Estimated by a model fitted to DFT

Task: estimate the estimated HSE06 hybrid DFT result for the Be$_\text{Si}$–Nb$_\text{Si}$ complex in α-quartz SiO$_2$ (P3$_2$21).
Answer: pairing energy (positive means attraction) for Be$_\text{Si}^{0}$ + Nb$_\text{Si}^{+}$ -> (Be$_\text{Si}$–Nb$_\text{Si}$)$^{+}$ 0.97 eV